Surrogate-model predictions

compound, symmetry, system, theory, result
wurtzite GaN, P63mc, nearest-neighbor Mo_Ga–Mo_Ga pair, estimated HSE, binding energy (positive if they attract) (Mo_Ga(0) + Mo_Ga(+1) → Mo_Ga–Mo_Ga(+1)) 0.54 eV
diamond-cubic Ge, -, nearest-neighbor S_Ge–Li_i pair, ML-predicted HSE, binding energy (positive if they attract) (S_Ge(0) + Li_i(+1) + 2 e⁻ → S_Ge–Li_i(-1)) 0.65 eV
alpha-Al2O3, R-3c, C on Al's site next to Sr on Al's site, estimated HSE, binding energy (positive if they attract) (C_Al(-2) + Sr_Al(-1) → C_Al–Sr_Al(-3)) 0.34 eV
α-quartz SiO2, P3221, nearest-neighbor Fe_Si–N_i pair, ML-estimated HSE, binding energy (positive if they attract) (Fe_Si(-1) + N_i(-1) → Fe_Si–N_i(-2)) -0.95 eV
tetragonal rutile SnO2, -, nearest-neighbor Mg_Sn–H_i pair, ML-estimated HSE, binding energy (positive if they attract) (Mg_Sn(-2) + H_i(+1) → Mg_Sn–H_i(-1)) 1.41 eV
wurtzite ZnO, -, nearest-neighbor As_O–Sn_Zn pair, estimated HSE, binding energy (positive if they attract) (between neutral defects) 2.35 eV
4H-SiC, P63mc, As on Si's site next to In on Si's site, surrogate HSE, binding energy (positive if they attract) (Fermi level at mid-gap) 0.42 eV
monoclinic HfO2, P21/c, B on Hf's site next to Y on Hf's site, ML-predicted HSE, binding energy (positive if they attract) (B_Hf(-2) + Y_Hf(-1) → B_Hf–Y_Hf(-3)) -0.09 eV
HfZrO4, Pc, "Ta on Hf's site next to interstitial Mn, an ordered alloy", surrogate HSE, binding energy (positive if they attract) (Ta_Hf(0) + Mn_i(-1) → Ta_Hf–Mn_i(-1)) 0.66 eV
InGaZnO4, P2/m, "nearest-neighbor Ge_In–Sc_Ga pair, an ordered alloy", ML-HSE, binding energy (positive if they attract) (Ge_In(+1) + Sc_Ga(0) → Ge_In–Sc_Ga(+1)) 0.08 eV
2H-AlN, -, nearest-neighbor Ba_Al–Mg_Al pair, estimated HSE, binding energy (positive if they attract) (Ba_Al(+1) + Mg_Al(-1) → Ba_Al–Mg_Al(0)) 0.82 eV
diamond cubic Si, Fd-3m, nearest-neighbor Ti_Si–Va_Si pair, ML-estimated HSE, binding energy (positive if they attract) (Ti_Si(0) + v_Si(-2) → Ti_Si–v_Si(-2)) 1.43 eV